Surrogate-model predictions

- ZnGaInO4 (P2/m, no. 10), B incorporated on the Ga sublattice neighboring vanadium in an interstitial position, an ordered alloy: surrogate HSE06 hybrid DFT complex binding energy (isolated defects minus complex) for neutral pair from neutral constituents 0.88 eV
- molybdenite (MoS2) (P63/mmc), Na substituting for Mo adjacent to Mg on the Mo sublattice: ML-HSE06 binding energy (positive if they attract) (Mg_Mo(-1) + Na_Mo(-1) → Mg_Mo–Na_Mo(-2)) 1.17 eV
- β-Si3N4, Na_Si-Mn_i complex: ML-estimated HSE06 binding energy for Na_Si(-3) + Mn_i(0) → Na_Si–Mn_i(-3) 0.77 eV
- silicon, substitutional aluminum on the silicon sublattice next to a Na_i interstitial: ML-estimated HSE06 charge-conserving binding energy for Al_Si(-1) + Na_i(+1) → Al_Si–Na_i(0) 0.57 eV
- monoclinic ZrO2, nearest-neighbour configuration of Fe at an interstitial site and substitutional Sc on the Zr site: ML-estimated HSE06 E_B (neutral) 3.58 eV
- tetragonal SrTiO3, Be on Ti's site next to interstitial C: ML-HSE06 fixed-charge binding energy for Be_Ti(-2) + C_i(0) → Be_Ti–C_i(-2) 0.83 eV
- periclase (MgO), In substituting for Mg directly beside Zr at a site normally held by Mg: estimated HSE06 binding energy (positive if they attract) (In_Mg(+1) + Zr_Mg(0) → In_Mg–Zr_Mg(+1)) 0.24 eV
- wurtzite ZnO, nearest-neighbour configuration of one Li atom in an interstitial position and one Zn atom in an interstitial position: ML-predicted HSE06 complex binding energy for total charge +3 -0.82 eV